Q: What does ML-r2SCAN give for orthorhombic TaKB2O6 (Pmn2_1, no. 31) (temperature: 300 K)?
A: The k_L (no isotope scattering) is 1.87 W/(m·K).

Q: What does ML-r2SCAN give for orthorhombic GaBa5LiN3F5 (Pnma, no. 62) (temperature: 300 K)?
A: The k_L (no isotope scattering) is 1.55 W/(m·K).